Crystal	Space group	Case	Theory	Remark	Result
barium in palladium at 750 K	-	-	ML-r2SCAN meta-GGA	-	grain-boundary segregation free energy ΔG_seg -1.4 eV
CuRh	R-3m	-	ML-r2SCAN, quasi-harmonic to first order	-	mean linear thermal expansion coefficient at room temperature from r2SCAN 11 ppm/K
KSeO2F	Pnma	-	ML-HSE06 hybrid DFT	-	optical dielectric constant 2.4
Mg2Cu/BAs (001) stack	-	-	ML-r2SCAN meta-GGA	-	energy per unit interface area 0.3 J m⁻²
AuCaNi2	R-3m	-	ML-r2SCAN meta-GGA	-	G 45 GPa
AgCuO4ScZn	P-3m1	-	ML-r2SCAN meta-GGA	-	E_f -1.8 eV per atom
CuTi2Zn6 (0 1 0)	Cmmm	-	ML-r2SCAN meta-GGA	-	workfunction 4.3 eV
Co2CrMg2Pd19	I-4m2	-	ML-r2SCAN meta-GGA	-	G 55 GPa
IrMnNiTa	Pmmm	neutral tantalum-site vacancy (VTa), Ta-rich	ML-r2SCAN meta-GGA	-	energy of formation 2.8 eV
NbSi2 (10-10) on a RbLaSe2 (10-14) substrate, lattice match 2	-	-	ML-r2SCAN+rVV10 with HSE06 band edges	this method failed a lab check	n-SBH 0.8 eV
As3C3Nb4Ni2	C2/c	-	ML-r2SCAN meta-GGA	-	intraband plasma frequency 2.8 eV
BiNdSe (0 1 1)	Pnma	-	ML-r2SCAN meta-GGA	-	specific surface energy 0.6 J m⁻²
SrBr2	P4/n	-	ML-r2SCAN+rVV10	-	valence-band hole effective mass 2.6 m_e
Pm-3m Sr3SnO(110) on Cmcm Ca3VN3(001)	-	-	ML-r2SCAN+rVV10 with HSE06 band edges	this method failed a lab check	n-SBH 0.4 eV
AlP3Sr3	Pnma	-	ML-HSE06 hybrid DFT	-	predicted VBM–CBM gap 1.5 eV
CrPt3	Pm-3m	neutral chromium-site vacancy (VCr), Cr-rich	ML-r2SCAN meta-GGA	-	energy of formation 1.8 eV
β-Al0.75In0.25GaO3/β-Al0.5Ga1.5O3 heterojunction, coherently strained to (001)-oriented β-AlIn0.25Ga0.75O3	-	-	an ML model of a dielectric-dependent hybrid+SOC	this method failed a lab check	conduction band offset (β-Al0.5Ga1.5O3 relative to β-Al0.75In0.25GaO3) 0.0 eV
Au3Bi4La3	I-43d	bismuth self-interstitial (Bi_i)	ML-r2SCAN+rVV10 with HSE06 band edges	further charges may be stable	charge-state transition level (+/0) referenced to the VBM 0.7 eV
V2AlC (0001) on a Na2PtO2 (011) substrate, lattice match 4	-	-	ML-r2SCAN+rVV10 with HSE06 band edges	this method failed a lab check	n-SBH 1.5 eV
a-Ge0.19Sb0.29Se0.52	-	-	ML-r2SCAN+D3	a learned potential made the glass	formation energy -0.1 eV per atom
F8Na6Ni	R3	-	ML-r2SCAN+U	-	electron effective mass m* 21 m_e
amorphous Si53La25Sr22 oxynitride with 33% N	-	-	ML-HSE06 hybrid DFT	a learned potential made the glass	predicted band gap (tail states included) 4.1 eV
MoO6OsSr2	P2_1/c	-	ML-HSE06 hybrid DFT	-	predicted VBM–CBM gap 1.2 eV
Pt2Ga3/GaN (000-1) stack	-	-	ML-r2SCAN with HSE06 band edges	this method failed a lab check	n-SBH 1.2 eV
Au2BiEu2MgRb3	Amm2	-	ML-HSE06 hybrid DFT	-	predicted VBM–CBM gap 0.1 eV
FFeO3Pb	Pnma	-	ML-r2SCAN meta-GGA	-	valence-band hole effective mass 2.4 m_e
In0.6875Ga0.3125As/AlP0.125Sb0.875 on Al0.0625Ga0.9375Sb(001)	-	-	ML-HSE06+SOC	this method failed a lab check	conduction band offset (AlP0.125Sb0.875 relative to In0.6875Ga0.3125As) 1.3 eV
C3H6ClNO	P21/c	-	ML-r2SCAN meta-GGA	-	high-frequency dielectric constant ε∞ (r2SCAN) 2.6
AsI3Zn3	Pm	-	ML-r2SCAN+rVV10	-	valence-band hole effective mass 0.5 m_e
N8Ti7Y	Fm-3m	-	ML-PBEsol+SOC	-	resistivity ρ at 300 K 22 μΩ·cm
Be2Cu7Ni4P5	P4/mnc	-	ML-r2SCAN meta-GGA	-	resistivity ρ at 300 K 33 μΩ·cm
Dy3PSe3 (0 0 1)	P2_1/m	-	ML-RPBE	-	RPBE Ead(OH) 0.3 eV